Approximate values: calculated results with some random noise added.

For an Al-on-Si substitution next to Cu at an interstitial site in α-quartz SiO2 (P3_221), the approximate HSE Eb (neutral defects, isolated defects minus complex) is 6.2 eV.
According to approximate PBE0, the ε(+/4+) − Ev for a C-on-O substitution next to a Zr-on-Ga substitution in monoclinic Ga2O3 (remark: C_O–Zr_Ga(+4) has rearranged away from the named sites; C_O–Zr_Ga(+4) may not be converged) equals 2.67 eV.
For reference, the approximate HSE 3D migration barrier for As migration by the interstitial mechanism in Si (Fd-3m, diamond-cubic, charge +1) (remark: In r2SCAN a form with the displaced host atom further from the guest, or the host further rearranged, lies up to 0.1 eV below the lowest compact form) is about 0.27 eV.
Approximate r²SCAN E(impurity at interface) − E(impurity in bulk Ge) for Na (interstitial) at the boundary between the Si0.5Ge0.5 layer and the underlying Ge(001) (0.78×10¹⁴ per cm²) (remark: the alloy is an ordered stand-in): about -0.03 eV.
The predicted lowest energy found at a separation of 4.52 Å relative to the nearest-neighbor pair (charge state 0) for a substitutional Al impurity next to a substitutional N impurity in c-Si, using approximate r²SCAN, is 1.5 eV.
The predicted migration energy barrier along the [1 -1 0] direction for diffusion of the In_Ge-V_Ge complex in GeO2 (P4_2/mnm, rutile, q = -5) (remark: The guest and the vacancy have formal charges of one sign, so they may repel, and be kept together only by the definition), using approximate HSE, is 3.07 eV.
Based on approximate HSE06+SOC, the band offset VBM(Al0.875Ga0.125As0.1875Sb0.8125) − VBM(In0.1875Al0.125Ga0.6875Sb) for Al0.875Ga0.125As0.1875Sb0.8125/In0.1875Al0.125Ga0.6875Sb on GaSb(110) is estimated at about -0.6 eV.
For a system consisting of an interfacial Mn impurity occupying the Al, Ga or In site in the In0.5Al0.5P-on-In0.5Ga0.5P(001) heterostructure (1.55×10¹⁴ per cm²), the approximate r²SCAN site-energy difference ΔE (In0.5Al0.5P interior − In0.5Ga0.5P interior) is 0.13 eV.
Q: What is the approximate HSE ΔE_seg (Si0.5Ge0.5 bulk → interface) for Bi in place of Ge or Si at the interface of Si0.5Ge0.5 on Si(111) (1.95×10¹⁴ per cm²) (remark: the alloy is an ordered stand-in)? A: -0.17 eV.
This section concerns a B-on-Al substitution next to a native N interstitial in wurtzite AlN (P6_3mc), whose Eb (neutral defects, isolated defects minus complex) in approximate HSE is about 1.2 eV.
Question: For a S-on-As substitution next to a S-on-As substitution in zinc-blende GaAs (remark: the host may rearrange around S_As–S_As(0)), what is the Eb (neutral defects, isolated defects minus complex) in approximate HSE? Answer: about 0.41 eV.
In approximate HSE, the ε(-/0) − Ev associated with a N-on-O substitution next to a Si-on-Ge substitution in rutile GeO2 (P4_2/mnm) is about 2.04 eV.
